Surrogate-model predictions

Compound  Functional  Interface separation energy [J/m2]
PaAs (100)/Zr5Si3 (10-10) junction  ML-predicted r2SCAN+rVV10  2.8
Rb2S (110)/LaCrO3 (100) junction  ML-predicted r2SCAN+rVV10  0.9